Values estimated by a neural network for possibly hypothetical materials

SrTm2Si3Ru4Pt5 (space group I4mm) / ML-r2SCAN / bulk modulus: 161 GPa
Y3In9Ge2S26 (space group P63/mmc) / ML-HSE06 / high-frequency relative permittivity: 6.0
La3BiO6 (space group P21/c), calculated at 300 K / ML-r2SCAN / κL (isotopically pure): 1.5 W/m·K
Sr8Ti3Nb4O24 (space group Pmm2) / ML-r2SCAN / hole mass: 2.5 m₀
ScCuZn11 (space group C2/m) / ML-HSE06 / estimated energy gap: 0.0 eV
Nb4Zn5Sn4 (space group P-43m) / ML-r2SCAN / formation enthalpy: -0.1 eV atom⁻¹
Nb4Sn2CN (space group P-3m1), neutral vacant Sn site, Sn-rich growth conditions / ML-r2SCAN / E_f: 1.1 eV
Zr0.81P0.19Ox glass / ML-r2SCAN with HSE06's shift (remark: a learned potential made the glass; this method failed a lab check) / estimated Tauc optical gap: 5.2 eV
Lu3Li4Si4(001) slab (space group Immm) / ML-r2SCAN / surface energy: 1.3 J/m2
SrCu2Zn (space group R-3m) / ML-r2SCAN+rVV10 / shear modulus of elasticity: 26 GPa
GdFeNiCu (space group R3m) / ML-r2SCAN / formation enthalpy: -0.1 eV atom⁻¹
Si0.64Sr0.19Ge0.17O1.81 glass / ML-r2SCAN+rVV10 (remark: a learned potential made the glass) / formation energy E_f: -2.8 eV atom⁻¹
amorphous Y64Ni28Si8 oxide / ML-r2SCAN (remark: a learned potential made the glass) / estimated band gap including tail states: 3.5 eV
AgTaP2O6(P2O7) (space group P212121), interstitial Zn / an ML model of the study of a defect (r2SCAN, against HSE06's band edges, with one trapped carrier's self-interaction removed) (remark: further charges may be stable) / ΔEf of the defect at midgap under optimal growth conditions for its formation: 2.0 eV
Mo0.83Zr0.17 glass (ρ = 2.646 g/cm³) / ML-r2SCAN+rVV10 (remark: a learned potential made the glass) / E: 173 GPa
W(110) in contact with LiTaO3(11−20) / ML-r2SCAN+rVV10 with HSE06 band edges / n-SBH: 1.3 eV
InP–In0.625Al0.375As0.4375P0.5625 heterointerface on a (001) GaSb substrate / ML-HSE06+SOC (remark: this method failed a lab check) / conduction band lineup (In0.625Al0.375As0.4375P0.5625 measured from InP): 0.3 eV
Si0.74Ca0.26O1.74 glass / ML-r2SCAN (remark: a learned potential made the glass) / low-frequency dielectric constant: 6.2
Au(111) in contact with BeO(10−10) / ML-r2SCAN+rVV10 with HSE06 band edges / n-SBH: 5.9 eV
ScB3N6 (space group P63/mcm) / ML-r2SCAN / estimated energy gap: 1.6 eV
Pt3Sn(111) in contact with NaTaO3(001) / ML-r2SCAN+rVV10 with HSE06 band edges / n-SBH: 0.6 eV
Rb2MgCl4 (space group P1) / ML-r2SCAN (remark: without LO-TO splitting) / highest optical phonon frequency at Γ: 382 cm⁻¹
Ni3Sn4(100)/PtO2(110) Schottky contact / ML-r2SCAN+rVV10 with HSE06 band edges (remark: this method failed a lab check) / n-SBH: 0.9 eV
Sm3Au3Bi4 (space group I-43d), Bi self-interstitial / ML-HSE06 (remark: further charges may be stable; 4f levels left out) / (+/0) thermodynamic transition level above the valence band edge: 0.8 eV